Machine-learning estimates, not calculations

formula  symmetry  system  theory  result
A-lanthanum oxide  -  indium-oxygen pair (In(La)–O(i))  ML-predicted HSE  E_b (E_F = E_v + E_g/2, energy cost of separating the pair) 0.53 eV
monoclinic HfO2  P21/c  Y on Hf's site next to interstitial Li  surrogate HSE  E_b (Y(Hf)^- + Li(i)^- -> (Y(Hf)-Li(i))^2-, energy cost of separating the pair) -0.02 eV